Surrogate-model predictions

With estimated HSE, we obtain for B on Zr's site next to O on Zr's site in monoclinic ZrO2 [P21/c] a binding energy (positive if they attract) (Fermi level at mid-gap) of 0.94 eV.

Calculations on Co interstitial migration in hexagonal BN (charge state +3) with ML-estimated HSE yield a migration barrier of 0.67 eV.

Calculations on the Ba_Hf-Beᵢ associate in monoclinic HfO₂ with surrogate HSE yield a binding energy (positive if they attract) (Fermi level at the conduction band's bottom) of 0.16 eV.

With ML-estimated HSE, we obtain for the In_Zr-Mnᵢ associate in monoclinic ordered Hf₀.₅Zr₀.₅O₂ [Pc, monoclinic] (alloy in an ordered configuration) a binding energy (positive if they attract) (In_Zr(-1) + Mn_i(+3) → In_Zr–Mn_i(+2)) of 0.88 eV.